Wherever a method is named below, the value is a machine-learned estimate of what it would give, not a calculation or measurement. Some random noise has been added.

What does ML-HSE06 give for the E$_{bind}$ (neutral pair from neutral constituents, positive = bound) of the H$_\text{Ge}$-Fe$_\text{i}$ complex in zincblende SiGe (ordered alloy structure)? about 3.5 eV.
The short answer is that the ML-HSE06 binding energy E$_b$ (positive = bound) for neutral defects for magnesium at the germanium position paired with oxygen at the silicon position in zinc-blende SiGe (No. 216, alloy with ordered site occupancy) is 3.4 eV.
Result for interstitial C next to interstitial Mn in diamond-cubic Ge (Fd-3m), ML-HSE06 level, pairing energy for neutral defects (positive if bound): 2.09 eV.
Our ML-HSE06 estimate of the association energy (neutral pair from neutral constituents, positive = bound) for the complex formed by a vanadium atom occupying a silicon lattice site and an iron interstitial in zincblende Si₀.₅Ge₀.₅ (atomically ordered alloy) is about 2.14 eV.
Entry for the magnesium-bismuth pair (Mg_Si–Bi_Si) in zinc-blende Si0.5Ge0.5 (an ordered alloy): ML-HSE06 binding energy (neutral defects, isolated defects minus complex) = 1.4 eV.
This section concerns elemental silicon containing one iron atom in an interstitial position attached to a monovacancy with four C substituted in its first shell, whose interstitial trapping energy (energy before capture minus energy after, neutral charge states throughout) in ML-HSE06 is about 1.4 eV.
The binding energy (positive if they attract) (between neutral defects) that ML-HSE06 assigns to the complex formed by a Mg-on-Si substitution and a Zn-on-Ge substitution in zincblende Si₀.₅Ge₀.₅ (an ordered alloy) is about 1.40 eV.
Property: binding energy of the complex (isolated defects minus complex) for neutral defects; system: a substitutional Ru atom paired with a substitutional Sr atom in diamond cubic Si; ML-HSE06 value: 2.2 eV.
ML-HSE06 puts the binding energy of the added interstitial for a vacancy decorated with one Zn on adjacent substitutional sites in Si after capturing the hydrogen interstitial (remark: all defects neutral) at 2.2 eV.
Within the ML-HSE06 approximation, the binding energy (positive if they attract) (between neutral defects) for a C_Ge-Ta_Ge pair in diamond-cubic Ge takes the value 1.4 eV.
Going by ML-HSE06, the binding energy (positive if they attract) (between neutral defects) for the (C_Si–Sn_Si) defect complex in silicon should be 0.9 eV.
The sequential binding energy (energy with which the preformed neutral cluster holds one further neutral interstitial) that ML-HSE06 assigns to the Nb_i defect bound to the vacancy-centred Sb4V cluster in Si-I is 1.5 eV.
